Crystal & Space group & System & Method & Remark & Result \\
\hline
trigonal PaPo2 (11-20) surface & P-3m1 & from the bulk band edges & ML-r²SCAN & - & E_vac − E_VBM 4.59 eV \\
Bi(0001) in contact with ZrO2(101) (tetragonal zirconia structure) & - & - & ML-r2SCAN+rVV10 with HSE06 band edges & - & n-SBH 1.68 eV \\
Ba2InRhO6 & Cm & - & ML-r²SCAN & - & hole effective mass 5.2 m0 \\
monoclinic Ca2Yb10Mg3Ge10 (010) surface & Pm & - & ML-r²SCAN & - & electron work function 3.57 eV \\
Na5InO4 & Pbca & (121) surface & ML-r²SCAN & - & surface energy per unit area 0.68 J/m^2 \\
SnVO(PO4) & P1 & (010) surface & ML-r²SCAN & - & E_vac − E_VBM 4.92 eV \\
β-Al0.75Ga1.25O3/β-Al0.5In0.25Ga1.25O3 heterostructure grown on β-AlGaO3(010) & - & - & an ML model of a dielectric-dependent hybrid + spin-orbit coupling & this method failed a lab check & Ec(β-Al0.5In0.25Ga1.25O3) - Ec(β-Al0.75Ga1.25O3) -0.64 eV \\
Si0.65Sr0.35O0.508N0.762 glass & - & - & ML-r2SCAN with HSE06's shift & a learned potential made the glass; this method failed a lab check & predicted optical gap E_opt from Tauc extrapolation 4.38 eV \\